Approximate values from a learned model for known or invented materials

| Compound | Space group | System | Theory | Remark | Result |
|---|---|---|---|---|---|
| Na3AlSb2 (sodium aluminum antimonide) | Ibam | gallium on the aluminum site, in the growth environment that most promotes this defect | ML-r2SCAN with HSE06 band edges | further charges may be stable | defect formation energy with E_F halfway between the VBM and CBM 0.03 eV |
| BaSrInF7 (barium strontium indium fluoride) | Pnma | (011) slab, from the bulk band edges | ML-r2SCAN | - | ionisation energy 8.31 eV |